formula	symmetry	case	theory	remark	result
Mo2 Sc1 Ta1	Fm-3m	neutral Ta monovacancy (VTa), Ta-rich chemical potentials	ML-r²SCAN	-	formation enthalpy 2.9 eV
sulvanite-type Cu3TaTe4	-	H interstitial (H_i)	ML-r2SCAN+rVV10 with HSE06 band edges	further charges may be stable	(0/−) acceptor level above the valence band 0.8 eV
Hg2 Nb1 O28 Pb6 Ta7	R-3m	neutral O monovacancy (VO), O-rich chemical potentials	ML-r²SCAN	-	formation enthalpy 1.6 eV
S2 Sb1 Te1	P1	Te monovacancy (VTe), under the most favorable growth conditions for the defect	ML-r2SCAN with HSE06 band edges	further charges may be stable	energy of defect formation with the Fermi level at the gap centre 0.5 eV
Co2 Mn1 Nb6 O18	P-4m2	-	ML-r2SCAN+U	-	effective mass (holes) 11 mₑ
Ca2 O4 Ti1	P3m1	-	ML-r²SCAN	-	effective mass (holes) 4 mₑ
Co1 La3 S7 Si1	P6_3	neutral S monovacancy (VS), S-rich chemical potentials	ML-r²SCAN	-	formation enthalpy 3.2 eV
RuAl(110) [Pm-3m] on a Si3N4(10-10) [P6_3/m] substrate	-	-	ML-r2SCAN+rVV10 with HSE06 band edges	this method failed a lab check	Ec − EF at the interface 3.7 eV
Ga4 In8 S21 Sr3	P1	-	ML-r²SCAN	-	electronic contribution to the dielectric constant from r2SCAN 5.4
monolayer Bi2Te3 on Pb(111)	-	-	ML-r2SCAN+rVV10 with HSE06 band edges	this method failed a lab check	Ec − EF at the interface -0.8 eV
amorphous 75.4SiO2-9.3Y2O3-15.3MgO (mol%)	-	-	ML-r²SCAN	a learned potential made the glass	ΔEf -3.1 eV/atom
DyTa3O9·3H2O	P-6	-	ML-r²SCAN	-	shear modulus 43 GPa